monoclinic ScSbZr(100) surface [P2/m, No. 10] by ML-RPBE -> adsorption energy of N by RPBE -1.51 eV
Ga2AsSb with an a-Sc0.5Ti0.5O1.07N0.46 overlayer by ML-r2SCAN with hybrid band edges (remark: a learned potential made the glass; this method failed a lab check) -> electron barrier 1.12 eV
In0.625Al0.375As/In0.3125Al0.6875As0.9375P0.0625 on GaAs(001) by ML-HSE06+SOC (remark: this method failed a lab check) -> electron barrier from the first layer into the second 0.29 eV
non-crystalline Ga54Li30S16 by ML-r²SCAN (remark: a learned potential made the glass) -> static dielectric constant 17.1
GaP0.5625As0.4375–Al0.4375In0.5625P heterointerface, strained to GaAs (110) by ML-HSE06+SOC (remark: this method failed a lab check) -> electron barrier from the first layer into the second -0.05 eV
tetragonal Zn3Th2Ge8TeAs5 [I-4, No. 82] by ML-r2SCAN+rVV10 -> plasma frequency 1.88 eV
trigonal LaInP2O8 [P-3, No. 147] by ML-r²SCAN -> predicted band gap 4.88 eV
Ti3C2Cl2–zirconium triselenide monolayer interface by ML-r2SCAN+rVV10 with HSE06 band edges (remark: this method failed a lab check) -> electron barrier 0.40 eV